Read every value below as a machine-learned estimate of what the stated method would give, not as a calculation or measurement. Some random noise has been added.

For tungsten at the molybdenum position neighboring the scandium interstitial (W_{Mo}–Sc_{i}) in molybdenite (MoS2) (P63/mmc, hexagonal), the binding energy (positive if they attract) (between neutral defects) at the ML-estimated hybrid DFT (HSE06) level of theory is 1.1 eV.
ML-estimated hybrid DFT (HSE06) pair binding energy for neutral defects (positive if bound) for the Zr_{C}-Li_{C} associate in cubic C (carbon) (Fd-3m): 7.0 eV.
Property: film-substrate work of separation (including relaxation, with the impurity remaining on the surface where it is more stable); system: Al(001) on corundum-structured Al2O3(0001) with Al impurities at 6.1e14 cm⁻² trapped beneath the film (remark: not checked against measurements); ML-estimated DFT (r2SCAN) value: 1.3 J/m^2.
ML-estimated DFT (r2SCAN) puts the energy of segregation (dopant at the optimal interface site minus dopant in the semiconductor) for Zr at an interstitial site at the boundary between Si(100) and a film of Ta2Ni (remark: an idealized interface) at -2.14 eV.
The binding energy (positive if they attract) (between neutral defects) that ML-estimated hybrid DFT (HSE06) assigns to a defect pair of H on the O site and Mn on the Sn site in α-stannous oxide is about 1.0 eV.
Q: What is the ML-estimated DFT (r2SCAN) segregation energy (best interface site versus semiconductor bulk, negative values favour pile-up) for the Sc interstitial at the interface of LaSi on Ge(110) (remark: an idealized interface)? A: -2.4 eV.
Entry for the Si–Ag complex (Si_{O}–Ag_{i}) in alpha-Al2O3 (R-3c, #167): ML-estimated hybrid DFT (HSE06) binding energy E_b (positive means attraction) for neutral defects = about 4.5 eV.
According to ML-estimated DFT (r2SCAN), the segregation energy (dopant energy at the best interface site minus that inside the semiconductor) for interstitial Cu at the boundary between Si(100) and a film of V3B2 (remark: an idealized interface) equals -1.4 eV.
The pairing energy (positive = bound) for neutral defects for B on Ti's site next to interstitial Na in tetragonal SrTiO3 (I4/mcm), according to ML-estimated hybrid DFT (HSE06), is about 4.2 eV.
Note on the V(Ge)-Feᵢ associate in Ge: binding energy Eb for neutral defects (isolated defects minus complex) with ML-estimated hybrid DFT (HSE06) is 2.95 eV.
ML-estimated r2SCAN+rVV10 puts the work of adhesion (energy per area to part the interface into relaxed surfaces, leaving the impurity where the energy is lower) for a film of Ni(001) on β-gallia-structured Ga2O3(010) with C at 3/4 monolayer coverage at the interface (remark: this method failed a lab check: a work of adhesion's change between two substrates) at 1.5 J/m^2.
This section concerns a layer of Cu(111) on a substrate of RuO2(110) with 1.3e15 B atoms per square centimetre sandwiched between them (remark: this method has passed no lab check, and failed one on pairs that react), whose work of separation (relaxed, with the impurity staying on whichever surface gives the lower energy) in ML-estimated r2SCAN+rVV10 is 2.4 J/m^2.
When an extra Ru atom between lattice sites sitting between the Lu5Si3 film and the Si(100) surface (remark: an idealized interface) is treated with ML-estimated DFT (r2SCAN), the interfacial dopant segregation energy is about -2.77 eV.
For a system consisting of Sc at an interstitial site trapped by the dopant-decorated vacancy Be3V in diamond cubic Si (Fd-3m) (remark: all defects neutral), the ML-estimated hybrid DFT (HSE06) interstitial trapping energy is 3.1 eV.
For the interface segregation energy (referenced to the dopant inside the semiconductor, negative if the best interface site attracts it) of O at an interstitial site at the junction of LaC2 and Si(100) (remark: an idealized interface), ML-estimated DFT (r2SCAN) yields -2.13 eV.
Our ML-estimated DFT (r2SCAN) estimate of the impurity-modified work of separation for the Pt(111)-on-ReO3(110) interface carrying 6.3e14 O atoms per square centimetre (remark: not checked against measurements) is 0.4 J/m^2.
